Nb3Cu2Ru (P4/mmm) was studied in ML-r2SCAN meta-GGA, where its absorptive part ε2 of the interband dielectric function averaged from 800 to 2500 nm equals 52.6. Ni(AsF₆)₂ (#2) was studied in ML-r2SCAN+U+rVV10 shifted to the HSE06 gap, where its refractive index n (λ = 589 nm) equals 1.50. Cs₃PrO₃ (#137) was studied in ML-r2SCAN+rVV10 and r2SCAN, where its Fröhlich electron-phonon coupling parameter for holes equals 6.9. Within ML-HSE06 hybrid DFT, Ce₂YP₂ON (#160) is found to have an estimated smallest direct gap of 1.16 eV. Pd₃Zn₄Au₄ (#71) was studied in ML-r2SCAN meta-GGA, where its electronic density of states at the Fermi level N(EF) equals 0.274 per eV per atom. La₂Au₂Sn (#71) was studied in ML-r2SCAN meta-GGA, where its reflectivity at 633 nm equals 57.3 %. Within ML-r2SCAN + spin-orbit coupling, CsAuAs (#64) is found to have a coefficient α of the linear-in-k spin splitting in the conduction band of 0.0000 eV Å. Zr₃Ru₄Pd (#123) was studied in ML-r2SCAN meta-GGA, where its K/μ equals 2.35. Y₇RhS₅ (#63) was studied in ML-r2SCAN meta-GGA, where its DOS at EF equals 0.446 per eV per atom. Mg3B2S6 (C2/c) was studied in ML-r2SCAN meta-GGA, where its theoretical density equals 2.28 g/cm³. CsBeRhF₆ (#74) was studied in ML-r2SCAN shifted to the HSE06 gap, where its theoretical maximum power conversion efficiency of a 0.5 μm thick solar cell from direct absorption equals 0.6 %. V₆CoAl(2 1 0) surface (#200) was studied in ML-r2SCAN meta-GGA, where its isotropic surface stress f (tensile positive) equals 2.05 N/m. Within ML-r2SCAN meta-GGA, ZrAuZn (#107) is found to have a N(EF) with SOC of 0.545 per eV per atom. La4Bi3SbTe4 (P-6m2) was studied in ML-r2SCAN meta-GGA, where its DOS at EF equals 0.100 per eV per atom. MgLa₃ZnAl₅Th₄Si₆O₁₀ (#160) was studied in ML-r2SCAN meta-GGA, where its total magnetic moment per atom equals 0.000 μB per atom. Co₅Pd₅WAu₇ (#115) was studied in ML-r2SCAN meta-GGA, where its theoretical density equals 14.8 g/cm³. Within ML-r2SCAN meta-GGA, MnZn₂ (#139) is found to have a plasmonic quality factor −ε1/ε2 at 633 nm of 0.48. Within ML-r2SCAN meta-GGA, CaMg₂PtAl₃Cr₂ (#38) is found to have a root-mean-square Fermi velocity of 4.25 ×10⁵ m/s. Co6AgGe3As18 (Amm2) was studied in ML-r2SCAN meta-GGA, where its imaginary part of the dielectric constant due to interband transitions at 3 eV equals 24.5. Sc₆Hf₅Pt (#65) was studied in ML-r2SCAN meta-GGA, where its unscreened free-electron (Drude) plasma energy equals 2.75 eV. Within ML-r2SCAN+rVV10, Mo-terminated MoB₂(0001) covered by Pt(001) (remark: this method failed a lab check) is found to have a work of adhesion (limited to the metal's work of cohesion) of 5.1 J/m². Li₃Sm₂FeGe₃ (#99) was studied in ML-r2SCAN meta-GGA, where its 12 component of the elastic stiffness tensor in Voigt notation equals 39 GPa. Within ML-r2SCAN meta-GGA, Mg₆Pd₂Hf (#164) is found to have a root-mean-square Fermi velocity of 5.95 ×10⁵ m/s. Within ML-r2SCAN meta-GGA, BaGaPt₈B₂ (#4) is found to have a root-mean-square Fermi velocity of 4.26 ×10⁵ m/s.